According to ML-r²SCAN, the (102) surface of Fe5Ni3 in P4/mmm has a vacuum work function of 4.7 eV.

At the ML-r²SCAN level, glassy 47.2Al<sub>2</sub>O<sub>3</sub>-40SiO<sub>2</sub>-12.8Y<sub>2</sub>O<sub>3</sub> (mol%) (remark: a learned potential made the glass) shows a predicted band gap including tail states of 4.4 eV.

According to ML-r2SCAN+rVV10, the (112) Bi2 I6 Sb1 Te2 Tl1 surface in C2, No. 5 has an E<sub>surf</sub> of 0.2 J m-2.

According to ML-r²SCAN, Al3NbO6 in P1 has an E<sub>f</sub> of -3.1 eV per atom.